# Surrogate-model predictions (not first-principles results)

crystal & space group & method & result \\
\hline
orthorhombic CaPb$_{3}$Se$_{4}$ & Cmmm & ML-DFT (r2SCAN) & optical dielectric constant calculated with r2SCAN 13 \\
orthorhombic NaBeNiF$_{7}$ & Pmmn & ML-DFT (r2SCAN) & optical dielectric constant calculated with r2SCAN 2.6 \\
RhGeSe & P21 & ML-DFT (r2SCAN) & optical dielectric constant calculated with r2SCAN 23 \\
cubic K$_{3}$BiTe$_{3}$ & P2$_{1}$3 & ML-r2SCAN and r2SCAN+rVV10 & electronic part of the relative permittivity (ε$_{el}$) 5.6 \\